Machine-learning estimates, not calculations

[ML-HSE06] h-BN in P63/mmc, F_N-O_N complex (remark: shallow levels aren't counted): +3/+2 level below the conduction band minimum = 4.13 eV
[ML-HSE06] beta-Ga2O3 in C2/m, Al on Ga's site next to interstitial Cl (remark: shallow levels aren't counted): +1/0 thermodynamic level below the CBM = 1.41 eV
[ML-HSE06] θ-Al2O3, C on O's site next to F on O's site (remark: shallow levels aren't counted): +1/0 thermodynamic level below the CBM = 3.62 eV
[estimated HSE06] m-ZrO2, Mg on Zr's site next to Nb on Zr's site (remark: shallow levels aren't counted): ε(-2/-3) measured down from the conduction band edge = 0.37 eV
[surrogate HSE06] 3C-SiC in F-43m, substitutional N on the C site next to one H atom in place of a host Si atom (remark: shallow levels aren't counted): charge transition level (0/-1) below the conduction band minimum = 0.36 eV
[ML-estimated HSE06] α-GaN, Ba on Ga's site next to Ta on Ga's site (remark: shallow levels aren't counted): CBM-referenced depth of ε(+1/0) = 0.19 eV